- Mg$_6$TeSe$_5$ (space group C2/m, #12): ML-r2SCAN+rVV10 and r2SCAN average LO phonon energy 37.5 meV